Estimates, from a fitted model

# ML-estimated band gap [eV]; ML-estimated bulk modulus [gigapascals]; ML-estimated melting point [K]
Cd<sub>0.94</sub>Mg<sub>0.06</sub>Hg<sub>3</sub>Te<sub>4</sub>, 0.17 41.4 932
Y<sub>2</sub>Sm<sub>2</sub>NiGeO<sub>9</sub>, 3.66 158 2075
Rb<sub>2</sub>KErBr<sub>6</sub>, 5.26 14.1 1015
Bi<sub>0.16</sub>Sb<sub>1.84</sub>Te<sub>3</sub>, 0.23 37.1 853
Mg<sub>2</sub>FeWO<sub>6</sub>, 1.89 157 1723
Rb<sub>3</sub>TaTe<sub>4</sub>, 1.93 12.3 1029
Al0.08In1.92Se3, 1.79 32.2 1151
PbO<sub>0.025</sub>Te<sub>0.475</sub>Se<sub>0.35</sub>S<sub>0.15</sub>, 0.35 45.3 1146
Cs3Sb0.67Bi1.33Br9, 2.42 13.6 950
GaHg<sub>2</sub>BiTe<sub>5</sub>, 0.79 29.7 834
Li<sub>0.75</sub>H<sub>2.25</sub>N, 4.87 19.3 568
GaAs<sub>0.94</sub>P<sub>0.06</sub>, 1.46 75 1401
Ba<sub>3</sub>S<sub>1.84</sub>O<sub>0.16</sub>Se, 3.30 44.4 1984
Sr<sub>5</sub>Li<sub>2</sub>W<sub>3</sub>O<sub>15</sub>, 3.81 107 1898
I<sub>6</sub>H<sub>7</sub>O<sub>3</sub>F, 2.46 12.3 380
Na<sub>4</sub>CdC<sub>6</sub>N<sub>6</sub>O<sub>6</sub>, 4.36 22.4 648
Sm<sub>1.88</sub>Ce<sub>0.12</sub>SO<sub>2</sub> [P-3m1, trigonal], 4.12 116 2339
Sb2S1.43Se1.57, 1.35 29.0 819
Ga<sub>0.31</sub>Fe<sub>2.69</sub>O<sub>4</sub>, 1.87 188 1688
ordered Sr<sub>0.5</sub>Ba<sub>0.5</sub>S, 3.96 49.3 2218
BP<sub>0.99</sub>N<sub>0.01</sub>, 2.05 170 2280
Rb<sub>0.7</sub>K<sub>0.3</sub>ReO<sub>4</sub>, 4.42 20.2 833
Al<sub>3</sub>Ag<sub>3</sub>Hg<sub>4</sub>S<sub>10</sub>, 2.05 52 1134
Ag2HgS4Sn, 1.38 49.3 1104